1. HfRh3/GaP (110) metal-semiconductor junction: ML-r2SCAN with HSE06 band edges (remark: this method failed a lab check) electron barrier height 1.19 eV
2. AuCu3/3C-SiC (110) metal-semiconductor junction: ML-r2SCAN with HSE06 band edges (remark: this method failed a lab check) electron barrier height 0.61 eV
3. ScNi2 on 4H-SiC(0001): ML-r2SCAN with HSE06 band edges (remark: this method failed a lab check) electron barrier height 1.40 eV
4. ScNi2/ZnS (001) metal-semiconductor junction: ML-r2SCAN with HSE06 band edges (remark: this method failed a lab check) electron barrier height 0.88 eV
5. ZrC/AlGaN2 (10-10) metal-semiconductor junction: ML-r2SCAN with HSE06 band edges (remark: this method failed a lab check) electron barrier height 1.65 eV
6. MgCu2 on AlN(10-10): ML-r2SCAN with HSE06 band edges (remark: this method failed a lab check) electron barrier height 3.01 eV
7. CoSi on α-Ga2O3(11-20): ML-r2SCAN with HSE06 band edges (remark: this method failed a lab check) electron barrier height 0.30 eV
8. Lu3Si5/O-terminated diamond (110) metal-semiconductor junction: ML-r2SCAN with HSE06 band edges (remark: this method failed a lab check) electron barrier height 2.91 eV
9. ZrNi2Si2/Si (111) metal-semiconductor junction, with interfacial Ga: ML-r2SCAN with HSE06 band edges (remark: this method failed a lab check) electron barrier height 0.57 eV
10. Mn5Si3/6H-SiC (0001) metal-semiconductor junction: ML-r2SCAN with HSE06 band edges (remark: this method failed a lab check) electron barrier height 0.97 eV
11. Mo3Os on Si(111), with segregated In: ML-r2SCAN with HSE06 band edges (remark: this method failed a lab check) electron barrier height 0.53 eV
12. WIr/H-terminated diamond (110) metal-semiconductor junction: ML-r2SCAN with HSE06 band edges (remark: this method failed a lab check) electron barrier height 4.91 eV
13. Pd3Sn on ZnTe(110): ML-r2SCAN with HSE06 band edges (remark: this method failed a lab check) electron barrier height 1.18 eV
14. ScSn2/GaN (000-1) metal-semiconductor junction: ML-r2SCAN with HSE06 band edges (remark: this method failed a lab check) electron barrier height 0.44 eV
15. VPd3/AlN (000-1) metal-semiconductor junction: ML-r2SCAN with HSE06 band edges (remark: this method failed a lab check) electron barrier height 2.80 eV
16. Pt3In/Si (111) metal-semiconductor junction: ML-r2SCAN with HSE06 band edges (remark: this method failed a lab check) electron barrier height 0.72 eV
17. IrSi on c-BN(001): ML-r2SCAN with HSE06 band edges (remark: this method failed a lab check) electron barrier height 3.28 eV
18. Zn/AlN (0001) metal-semiconductor junction: ML-r2SCAN with HSE06 band edges (remark: this method failed a lab check) electron barrier height 2.18 eV
19. ErAu2/GaP (110) metal-semiconductor junction: ML-r2SCAN with HSE06 band edges (remark: this method failed a lab check; 4f levels left out) electron barrier height 1.16 eV
20. TiAl on AlGaN2(000-1): ML-r2SCAN with HSE06 band edges (remark: this method failed a lab check) electron barrier height 1.09 eV
21. VPt/InAlAs2 (001) metal-semiconductor junction: ML-r2SCAN with HSE06 band edges (remark: this method failed a lab check) electron barrier height 0.65 eV
22. ZrNi2Si2/Si (110) metal-semiconductor junction, with interfacial O: ML-r2SCAN with HSE06 band edges (remark: this method failed a lab check) electron barrier height 0.45 eV
23. ZrSi/diamond (001) metal-semiconductor junction: ML-r2SCAN with HSE06 band edges (remark: this method failed a lab check) electron barrier height 3.98 eV
24. SrVO3 on GaSb(001): ML-r2SCAN with HSE06 band edges (remark: this method failed a lab check) electron barrier height 0.48 eV
25. PtGe/β-Ga2O3 (-201) metal-semiconductor junction: ML-r2SCAN with HSE06 band edges (remark: this method failed a lab check) electron barrier height 0.68 eV
26. MgEr on diamond(001): ML-r2SCAN with HSE06 band edges (remark: this method failed a lab check; 4f levels left out) electron barrier height 4.41 eV
27. CaAl2 on AlGaN2(000-1): ML-r2SCAN with HSE06 band edges (remark: this method failed a lab check) electron barrier height 1.36 eV
28. YIr2/Ge (111) metal-semiconductor junction: ML-r2SCAN with HSE06 band edges (remark: this method failed a lab check) electron barrier height 0.47 eV
29. ScRh/4H-SiC (0001) metal-semiconductor junction: ML-r2SCAN with HSE06 band edges (remark: this method failed a lab check) electron barrier height 1.40 eV
30. ZrOs/N-terminated diamond (001) metal-semiconductor junction: ML-r2SCAN with HSE06 band edges (remark: this method failed a lab check) electron barrier height 3.48 eV
31. Er2Pt/Si (110) metal-semiconductor junction: ML-r2SCAN with HSE06 band edges (remark: this method failed a lab check; 4f levels left out) electron barrier height 0.43 eV
32. ScAl3/Si (110) metal-semiconductor junction: ML-r2SCAN with HSE06 band edges (remark: this method failed a lab check) electron barrier height 0.39 eV